Approximate values from a learned model for real and hypothetical materials (not calculations)

formula  space group  theory  real part of the complex refractive index at 589 nm
Ca2PN3  C2/c  ML-r2SCAN shifted to the HSE06 gap  2.2
AlTl₂GaCo₂Cl₁₂  R3̄m, rhombohedral  ML-r2SCAN+U+rVV10 shifted to the HSE06 gap  1.9
Ca₂SnBr₆  P3̄1m, trigonal  ML-r2SCAN+rVV10 shifted to the HSE06 gap  2.0
K₄Mg₄BF₁₅  C2/c, monoclinic  ML-r2SCAN+U shifted to the HSE06 gap  1.4
Ba₃SnS₄  Pmmm, orthorhombic  ML-r2SCAN+rVV10 shifted to the HSE06 gap  2.9
Cs₃RbTl₂O₈  P3̄m1, trigonal  ML-r2SCAN shifted to the HSE06 gap  1.9
Be₃Al₂C₃  P3m1, trigonal  ML-r2SCAN shifted to the HSE06 gap  2.8
CoTa2O6  Pbcn  ML-r2SCAN+U  2.4
AgIn(SO4)2  P1  ML-r2SCAN+U shifted to the HSE06 gap  1.7
C₁₁H₁₁ClNb₂O₆S  P1̄, triclinic  ML-r2SCAN+rVV10 shifted to the HSE06 gap  2.0
Mg₃HgO₄  I4̄2m, tetragonal  an ML model of an independent-particle absorption spectrum (r2SCAN+rVV10, shifted to G0W0's gap)  2.0
Mg₂PbAs₂  P3̄m1, trigonal  ML-r2SCAN shifted to the HSE06 gap with spin–orbit coupling  4.9
Ba3Y2SnGe2Bi4Se18  Cc  ML-r2SCAN+rVV10 shifted to the HSE06 gap  3.4
KTiON  I2₁2₁2₁, orthorhombic  ML-r2SCAN shifted to the HSE06 gap  2.2
WO₂(SeO₃)  Cc, monoclinic  ML-r2SCAN shifted to the HSE06 gap  2.2
NaPSeO5  C2/c  ML-r2SCAN+rVV10 shifted to the HSE06 gap  1.8
TbAgSe₂  I4₁md, tetragonal  ML-r2SCAN shifted to the HSE06 gap  3.1
BaSr₂AgF₇  P4₂/mbc, tetragonal  ML-r2SCAN shifted to the HSE06 gap  1.5
Sr₂PdRhO₆  C2/m, monoclinic  ML-r2SCAN shifted to the HSE06 gap  3.6
Cs₃Rb₄Tl₂Pb₆F₂₁  P2₁/c, monoclinic  ML-r2SCAN+U shifted to the HSE06 gap  1.7
Zr₅PbSe₇O₄  C2/m, monoclinic  ML-r2SCAN+rVV10 shifted to the HSE06 gap  3.5
C₁₈H₁₈Gd₂N₂O₂₂  P1̄, triclinic  ML-r2SCAN+rVV10 shifted to the HSE06 gap  1.7
Sr5Zn5Ge6O22  Pnma  ML-r2SCAN shifted to the HSE06 gap  1.8
Nb2ZnPd2O9  P-1  ML-r2SCAN shifted to the HSE06 gap  3.0
ZnCoMn₃O₈  Cm, monoclinic  ML-r2SCAN+U shifted to the HSE06 gap  2.6
SrZrBr6  C2/c  ML-r2SCAN+rVV10 shifted to the HSE06 gap  2.0
Na₂PbF₂Cl₂  I4/mmm, tetragonal  ML-r2SCAN+rVV10 shifted to the HSE06 gap  1.8
La₃MgHgB₃O₁₂  P2₁, monoclinic  ML-r2SCAN+U  2.2
C₂₄H₁₈N₆  P1̄, triclinic  ML-r2SCAN+rVV10 shifted to the HSE06 gap  2.0
Ge₇H₂₀Pb₇SBr₂O  P2₁/c, monoclinic  ML-r2SCAN+rVV10 shifted to the HSE06 gap  2.9
Ba₂CdNpO₆  Fm3̄m, cubic  ML-r2SCAN shifted to the HSE06 gap  2.1
RbTlF₃  Fm3̄m, cubic  ML-r2SCAN shifted to the HSE06 gap  1.7